Neural-network predictions for possibly hypothetical materials

melt-quenched amorphous Te-Se-Ge (25 at.% Se and 24 at.% Ge, balance Te) | an ML model of a learned potential | density: 4.90 g/cm³